Machine-learning estimates, not calculations

Task: estimate the estimated r2SCAN+rVV10 result for Au(111) on Mo5Si3(101) (remark: this method has passed no lab check, and failed one on pairs that react).
Answer: ideal work of separation 2.74 J m⁻²

Q: What does estimated r2SCAN+rVV10 give for SrSnO3(010) [Pnma] deposited on BaZrO3(100) [Pm-3m]?
A: The ideal work of separation is 3.05 J m⁻².

Q: What does estimated r2SCAN+rVV10 give for Pd(001) on Ta2C(0001) (anti-CdI2 structure) (remark: this method has passed no lab check, and failed one on pairs that react)?
A: The ideal work of separation is 5.87 J m⁻².

Q: What does estimated r2SCAN+rVV10 give for P4/mmm FePt(101) on Fm-3m Pd(100)?
A: The ideal work of separation is 3.79 J m⁻².